Machine-learning estimates for known or invented materials (not simulated directly).

Formula; Symmetry; Functional; Result
Gd₂Ga₃Br₃; P6̄2m; ML-r²SCAN+U+rVV10; predicted band gap 0.00 eV
KAg₃Sn₃(121) surface; Pmmn; an ML model of the study of adsorption in HSE06+D4 (starting from r²SCAN's structures); adsorption energy of H by HSE06+D4 -0.07 eV